# Output of a DFT surrogate for possibly hypothetical materials (not first-principles results)

* NbPd3 contact on ZnTe (001): ML-r²SCAN interface energy 0.7 J/m²
* ScNi2 on β-Ga2O3(001): ML-r²SCAN interface energy -2.0 J/m²
* RuZn3 contact on BeTe (110): ML-r²SCAN interface energy 0.9 J/m²
* Zn on AlGaSb2(110): ML-r²SCAN interface energy 0.6 J/m²
* MgIr2 contact on In2AsP (110): ML-r²SCAN interface energy 0.5 J/m²
* LaRu2 on diamond(111): ML-r²SCAN interface energy 2.8 J/m²
* V4As3 contact on SiGe (110): ML-r²SCAN interface energy 1.1 J/m²
* Zr3Ga2 contact on Ge (111): ML-r²SCAN interface energy -0.2 J/m²
* TaSi2 contact on BeTe (110): ML-r²SCAN interface energy 1.7 J/m²
* NbPd3 contact on InGaP2 (110): ML-r²SCAN interface energy 0.4 J/m²
* Fe3Si on Si(001), with segregated As: ML-r²SCAN interface energy 2.0 J/m²
* NbB2 contact on CdS (10-10): ML-r²SCAN interface energy 0.7 J/m²